ML estimates for known or invented materials (not calculations).

C8H12Cl6N6O2Sn (P-1) by ML-r2SCAN+rVV10 → bulk modulus 15.3 GPa
NiHfO3 (R-3) by ML-r2SCAN+U → bulk modulus 184 GPa